{"compound": "Ag₂Se₂O₇", "space_group": "P1̄, no. 2", "method": "ML-r2SCAN", "remark": "without LO-TO splitting", "highest Γ-point phonon frequency [1/cm]": 910}
{"compound": "MnAl2Co3Cu3O12", "space_group": "Imma", "method": "ML-r²SCAN+U", "remark": "without LO-TO splitting", "highest Γ-point phonon frequency [1/cm]": 726}
{"compound": "Na₃Si₂As₄", "space_group": "C2/c, no. 15", "method": "ML-r²SCAN+rVV10", "remark": "without LO-TO splitting", "highest Γ-point phonon frequency [1/cm]": 444}
{"compound": "magnesium difluoride", "space_group": "Fd3̄m, no. 227", "method": "ML-PBE0", "remark": "without LO-TO splitting", "highest Γ-point phonon frequency [1/cm]": 533}
{"compound": "Bi₄Fe₃AlTa₄Na₄O₂₄", "space_group": "P1̄, no. 2", "method": "ML-r²SCAN+U", "remark": "without LO-TO splitting", "highest Γ-point phonon frequency [1/cm]": 864}
{"compound": "Fe₄AcSr₃N₇", "space_group": "P1̄, no. 2", "method": "ML-r2SCAN", "remark": "without LO-TO splitting", "highest Γ-point phonon frequency [1/cm]": 703}
{"compound": "SnIn₂S", "space_group": "P31m, no. 157", "method": "ML-r²SCAN+rVV10", "remark": "without LO-TO splitting", "highest Γ-point phonon frequency [1/cm]": 229}
{"compound": "Mn2FeWO6", "space_group": "P1", "method": "ML-r²SCAN+U", "remark": "without LO-TO splitting", "highest Γ-point phonon frequency [1/cm]": 780}
{"compound": "K2Ag2GeSe4", "space_group": "Fddd", "method": "ML-r2SCAN", "remark": "without LO-TO splitting", "highest Γ-point phonon frequency [1/cm]": 282}
{"compound": "Ni₃FeHfBaSb₃", "space_group": "P2, no. 3", "method": "ML-r2SCAN", "remark": "without LO-TO splitting", "highest Γ-point phonon frequency [1/cm]": 240}
{"compound": "BaGeAs₂O₈", "space_group": "C2/m, no. 12", "method": "ML-r2SCAN", "remark": "without LO-TO splitting", "highest Γ-point phonon frequency [1/cm]": 963}
{"compound": "Fe₂Sr₃Ge₃O₁₂", "space_group": "Ia3̄d, no. 230", "method": "ML-r²SCAN+U", "remark": "without LO-TO splitting", "highest Γ-point phonon frequency [1/cm]": 791}
{"compound": "CoNa₄O₄", "space_group": "P1̄, no. 2", "method": "ML-r²SCAN+U", "remark": "without LO-TO splitting", "highest Γ-point phonon frequency [1/cm]": 684}
{"compound": "KScTi2O6", "space_group": "R-3", "method": "ML-PBE0", "remark": "without LO-TO splitting", "highest Γ-point phonon frequency [1/cm]": 739}
{"compound": "Li₂ZrGe₃N₆", "space_group": "R3̄c, no. 167", "method": "ML-r²SCANh", "remark": "without LO-TO splitting", "highest Γ-point phonon frequency [1/cm]": 799}
{"compound": "Ni2FeTaO6", "space_group": "R3", "method": "ML-r²SCAN+U", "remark": "without LO-TO splitting", "highest Γ-point phonon frequency [1/cm]": 770}